{"compound": "SnO monolayer supported on NiSi2 (111)", "method": "ML-r2SCAN+rVV10 with HSE06 band edges", "remark": "this method failed a lab check", "n-type SBH [eV]": 1.65}
{"compound": "GeS monolayer supported on Sn (101)", "method": "ML-r2SCAN+rVV10 with HSE06 band edges", "remark": "this method failed a lab check", "n-type SBH [eV]": 1.02}
{"compound": "SnSe2 monolayer supported on VN (100)", "method": "ML-r2SCAN+rVV10 with HSE06 band edges", "remark": "this method failed a lab check", "n-type SBH [eV]": 0.04}
{"compound": "MoSi2N4 monolayer supported on NiAl (110)", "method": "ML-r2SCAN+rVV10 with HSE06 band edges", "remark": "this method failed a lab check", "n-type SBH [eV]": 1.02}